Estimates, from a fitted model

# ML-estimated heat of formation [eV/atom]; ML-estimated modulus of elasticity [GPa]; ML-estimated hardness [HV]; ML-estimated Debye temperature θ_D [kelvin]; ML-estimated thermal conductivity κ [W/(m K)]
Hg2 Ta6 0.03 165 458 200 14
Bi1 F1 S1 -1.3 55 148 200 1.3
Ag18 Mo3 O23 P2 -1.0 51 236 230 0.80
Ba2 F30 Mg3 V4 -3.3 53 301 320 1.6
F10 Sn3 Ti1 -2.8 28.8 196 210 0.9
Ge2 P2 S1 -0.26 62 470 320 6.9
H3 Pd1 0.07 73 252 320 28
Al24Tm5 -0.29 106 319 390 34
Ti6Fe23 -0.16 200 689 450 21
Lu4 O12 Ti3 -3.6 251 1148 460 2.2
F5IrRb -2.1 33.5 263 200 1.3
In4Cu12Se13 -0.40 55 177 220 2.1
C3 Zn2 0.31 117 703 450 7.3
Ag3 Cu1 Se2 -0.17 39.5 53 160 0.28
orthorhombic Nb2 O6 Se1 (No. 18) -2.3 104 574 370 2.2
Ca1 Ge2 Mg1 O6 -2.6 154 729 520 5.4
Ru7O (Fm-3m) -0.18 404 504 480 54
Cr1 Gd1 S3 -1.6 121 434 360 1.9
Fe23C6 0.05 180 977 400 13
Ge1 Lu2 O5 -3.2 148 853 370 4.2
Ho1 Os2 -0.31 214 855 270 10
Ir1 Pd2 0.08 249 114 340 90
orthorhombic Al2 O5 Sr2 (No. 46) -3.4 166 927 510 3.1
Ce1 Cl6 K2 Na1 -2.4 25.3 91 210 0.9